formula & functional & remark & estimated Tauc gap [eV] \\
\hline
a-La0.51Nb0.3Al0.19O1.8 & ML-r2SCAN with HSE06's shift & a learned potential made the glass; this method failed a lab check & 4.76 \\
a-Si0.81Li0.19O1.715 & ML-r2SCAN with HSE06's shift & a learned potential made the glass; this method failed a lab check & 7.26 \\
a-Ga0.61Sn0.39O1.695 & ML-r2SCAN with HSE06's shift & a learned potential made the glass; this method failed a lab check & 2.65 \\
a-Si0.68B0.17Mg0.08Al0.07O1.8 & ML-r2SCAN with HSE06's shift & a learned potential made the glass; this method failed a lab check & 7.31 \\